# Neural-network predictions for possibly hypothetical materials

According to ML-r2SCAN+rVV10 with HSE06 band edges, Ag2ZnSnS4(001) with a ZrB12(110) overlayer (remark: this method failed a lab check) has an electron barrier height of 0.25 eV.
According to ML-r2SCAN+rVV10 with HSE06 band edges, Zr3GeO8(001) with a Mg(0001) overlayer (remark: this method failed a lab check) has an electron barrier height of 0.93 eV.
At the ML-r2SCAN+rVV10 with HSE06 band edges level, Ta3N5(001) with a Pd3Sn(100) overlayer (remark: this method failed a lab check) shows an electron barrier height of 0.83 eV.
According to ML-r2SCAN+rVV10 with HSE06 band edges, TmNiSb(100) with a Pd(100) overlayer (remark: this method failed a lab check; 4f levels left out) has an electron barrier height of 0.27 eV.